ML-DFT (r2SCAN) gives the (012) surface plane of Mg2GaVN4 (space group Pmn2_1) (from the bulk band edges) an ionization potential of 5.00 eV.
ML-r2SCAN+rVV10 gives the (001) surface plane of Ba8Bi7BO16F8 (space group P4/nmm) (from the bulk band edges) an ionization potential of 3.95 eV.
ML-hybrid DFT (HSE06) predicts that the (501) surface of GeSb2O7 (space group C2221) (from the bulk band edges) has an ionization potential of 9.36 eV.
ML-DFT (r2SCAN) gives the (001) surface of MoO3 (space group C2/m) (from the bulk band edges) an ionization potential of 8.79 eV.
ML-hybrid DFT (HSE06) predicts that the (01-12) surface of Li2Mg2W2O9 (space group P3c1) (from the bulk band edges) has an ionization potential of 8.27 eV.
ML-hybrid DFT (HSE06) gives the (31-1) surface plane of Ca2Ti3O8 (space group C2/m) (from the bulk band edges) an ionization potential of 7.61 eV.
ML-hybrid DFT (HSE06) gives the (010) surface plane of LiBiS2 (space group C2/c) (from the bulk band edges) an ionization potential of 4.91 eV.
ML-hybrid DFT (HSE06) gives the (0001) surface plane of Ba3In2NpO9 (space group P-3m1) (from the bulk band edges) an ionization potential of 5.51 eV.
ML-r2SCAN+rVV10 gives the (10-10) surface plane of sodium zinc antimonide (space group P6_3/mmc) (from the bulk band edges) an ionization potential of 3.12 eV.
ML-r2SCAN+U gives the (01-1) surface plane of SmGe3BiO9 (space group P-1) (from the bulk band edges) (remark: 4f levels left out) an ionization potential of 7.47 eV.
ML-r2SCAN+rVV10 gives the (101) surface plane of RbGdTe4 (space group P4/nbm) (from the bulk band edges) an ionization potential of 3.98 eV.
ML-r2SCAN+rVV10 gives the (010) surface of LiAgSe (space group Pmn21) (from the bulk band edges) an ionization potential of 5.36 eV.
ML-hybrid DFT (HSE06) predicts that the (210) surface plane of Mg2HfO4 (space group P4_2/ncm) (from the bulk band edges) has an ionization potential of 7.08 eV.
ML-DFT (r2SCAN) predicts that the (100) surface of BaTi2O5 (space group Cmcm) (from the bulk band edges) has an ionization potential of 5.44 eV.
ML-r2SCAN+rVV10 predicts that the (112) surface of Sn13O10F6 (space group C2/c) (from the bulk band edges) has an ionization potential of 5.23 eV.
ML-hybrid DFT (HSE06) gives the (110) surface plane of RbBaLuTeO6 (space group F-43m) (from the bulk band edges) an ionization potential of 7.29 eV.
ML-hybrid DFT (HSE06) gives the (332) surface of Ce3Ni3Sb4 (space group I-43d) (from the bulk band edges) an ionization potential of 4.34 eV.
ML-DFT (r2SCAN) predicts that the (001) surface of La2Zn4ThO4S5 (space group P-4m2) (from the bulk band edges) has an ionization potential of 5.87 eV.
ML-r2SCAN+rVV10 predicts that the (11-1) surface of C12H12Cl4Cu2P6 (space group C2/c) (from the bulk band edges) has an ionization potential of 4.97 eV.
ML-r2SCAN+rVV10 gives the (011) surface plane of lead(II) sulfide (space group P2_12_12_1) (from the bulk band edges) an ionization potential of 5.07 eV.
ML-r2SCAN+U predicts that the (101) surface of Mg11Mn2O13 (space group Immm) (from the bulk band edges) has an ionization potential of 3.58 eV.
ML-DFT (r2SCAN) predicts that the (51-1) surface plane of Li3Ca2US6 (space group C2/m) (from the bulk band edges) has an ionization potential of 5.03 eV.
ML-hybrid DFT (HSE06) predicts that the (310) surface plane of PbMgF4 (space group Cmc2_1) (from the bulk band edges) has an ionization potential of 8.62 eV.
ML-hybrid DFT (HSE06) predicts that the (100) surface plane of Zn4Al6O12S (space group I-43m) (from the bulk band edges) has an ionization potential of 8.79 eV.